Values estimated by a neural network for known or invented materials:

At the ML-r²SCAN+rVV10 level, Cu6 S3 Si4 Te2 [#12] shows an elastic constant (C12) of 46 GPa. At the ML-r2SCAN meta-GGA level, Ag5 Ca1 Sc4 [#123] shows an elastic constant (C12) of 62 GPa. At the ML-r²SCAN+U level, La2 Ni1 O6 Ti1 [#148] shows an elastic constant (C12) of 130 GPa. At the ML-r2SCAN meta-GGA level, Ba12Sr3Ca [P4/mmm] shows an elastic constant (C12) of 5 GPa. At the ML-r²SCAN+rVV10 level, MnFeSe4 [P2/m] shows an elastic constant (C12) of 28 GPa. According to ML-r2SCAN meta-GGA, Ta1 Ti2 Zn1 [#63] has an elastic constant (C12) of 99 GPa. At the ML-r2SCAN meta-GGA level, Ca1 La1 Pd2 Ti4 [#156] shows an elastic constant (C12) of 59 GPa. At the ML-r²SCAN+rVV10 level, Ag1 La3 Si1 Te7 [#173] shows an elastic constant (C12) of 28 GPa. At the ML-r2SCAN meta-GGA level, Sc5LaCu4 [R-3m] shows an elastic constant (C12) of 51 GPa. According to ML-r2SCAN meta-GGA, Sb2O2(S2O5)(SO3)2 [P-31m] has an elastic constant (C12) of 20 GPa. At the ML-r²SCAN+U and HSE06 level, As2 O8 Pd1 Pt1 [#159] shows an elastic constant (C12) of 90 GPa. According to ML-r2SCAN meta-GGA, Cu3 Mn6 Pd1 [#156] has an elastic constant (C12) of 75 GPa.